Estimated by a model fitted to DFT

Formula & Space group & Case & Theory & Remark & Result \\
\hline
monoclinic HfO2 & P21/c, No. 14 & (Lu_Hf–Ni_i) defect complex & surrogate HSE06 & shallow levels aren't counted & (0/+) thermodynamic transition level above the valence band edge 2.5 eV \\
BeO & P63mc & Ga migration by the interstitial mechanism, wurtzite, charge +1 & surrogate r²SCAN & - & migration barrier 0.96 eV \\
C & Fd-3m, No. 227 & (Mg_C–F_i) defect complex & ML-estimated HSE06 & shallow levels aren't counted & (3-/2-) thermodynamic transition level above the valence band edge 4.91 eV \\
monoclinic Ga2O3 & - & (As_Ga–Na_Ga) defect complex & ML-predicted HSE06 & shallow levels aren't counted & (0/+) thermodynamic transition level above the valence band edge 0.77 eV \\
3C-SiC & F-43m, No. 216 & (Cl_C–O_Si) defect complex & estimated HSE06 & - & association energy (> 0 is attractive) for Cl_C^{•} + O_Si^{×} + e⁻ → (Cl_C–O_Si)^{×} 2.9 eV \\
zinc-blende CdTe & F-43m & As on Te's site next to Cu on Cd's site & surrogate HSE06 & shallow levels aren't counted & (-/0) thermodynamic transition level below the conduction band edge 0.98 eV \\
bixbyite In2O3 & Ia-3 & vacancy of In next to interstitial C & estimated HSE06 & - & association energy (> 0 is attractive) for V_In′ + C_i^{••} → (V_In–C_i)^{•} 5.41 eV \\
InGaZnO4 & P2/m & Ge on Ga's site next to Ge on Ga's site, an ordered alloy & ML-predicted HSE06 & - & association energy (> 0 is attractive) for Ge_Ga^{•} + Ge_Ga^{•} → (Ge_Ga–Ge_Ga)^{••} -0.38 eV \\
MgO & Fm-3m & Na on Mg's site next to Te on O's site & ML-predicted HSE06 & - & association energy (> 0 is attractive) for p-type limit, E_F = E_v 2.35 eV \\
wurtzite GaN & P63mc & Mn on Ga's site next to Se on N's site & estimated HSE06 & - & association energy (> 0 is attractive) for neutral pair from neutral constituents 2.47 eV \\
AlN & - & (Be_Al–Cr_i) defect complex & surrogate HSE06 & - & association energy (> 0 is attractive) for neutral pair from neutral constituents 4.26 eV \\
h-BN & P63/mmc & Ti on B's site next to interstitial Fe & surrogate HSE06 & shallow levels aren't counted & (0/+) thermodynamic transition level below the conduction band edge 2.39 eV \\
hafnon (HfSiO4) & - & (C_Si–Sc_Hf) defect complex & ML-HSE06 & shallow levels aren't counted & (-/0) thermodynamic transition level below the conduction band edge 5.82 eV \\
GaAs & - & (Mg_Ga–Sr_Ga) defect complex & ML-estimated HSE06 & shallow levels aren't counted & (-/0) thermodynamic transition level above the valence band edge 0.28 eV \\
GaSb & - & migration of the Ru interstitial, q = +2 & ML-r²SCAN & - & migration barrier 0.96 eV \\
ordered Hf0.5Zr0.5O2 & Pc, No. 7 & (W_Hf–V_Hf) defect complex, ordered alloy phase & ML-estimated HSE06 & shallow levels aren't counted & (7-/5-) thermodynamic transition level above the valence band edge 5.46 eV \\
GeO2 & P42/mnm, No. 136 & migration of the N_O–V_O pair, rutile, q = -1 & ML-HSE06 & - & migration barrier 4.41 eV \\
rhombohedral LaAlO3 & - & (W_Al–La_i) defect complex & estimated HSE06 & - & association energy (> 0 is attractive) for neutral pair from neutral constituents 1.99 eV \\
alpha-Al2O3 & - & (N_O–W_Al) defect complex & estimated HSE06 & shallow levels aren't counted & (2-/-) thermodynamic transition level above the valence band edge 7.2 eV \\
ZrO2 & P21/c, No. 14 & migration of the Re_Zr–V_Zr pair, monoclinic, q = -1 & surrogate HSE06 & - & migration barrier 3.28 eV \\
ZrSiO4 & I41/amd, No. 141 & (As_O–Lu_Zr) defect complex & surrogate HSE06 & shallow levels aren't counted & (+/2+) thermodynamic transition level above the valence band edge 2.11 eV \\
wurtzite ZnO & P63mc & Be on Zn's site next to interstitial Li & ML-predicted HSE06 & - & association energy (> 0 is attractive) for Be_Zn^{×} + Li_i^{•} → (Be_Zn–Li_i)^{•} 0.21 eV \\
ZrN & Fm-3m, No. 225 & migration of the In_Zr–V_Zr pair, rock-salt & ML-estimated r²SCAN & - & migration barrier 3.89 eV \\
Si & - & (Sc_Si–Be_i) defect complex & ML-predicted HSE06 & - & association energy (> 0 is attractive) for E_F = E_v + E_g/2 1.49 eV \\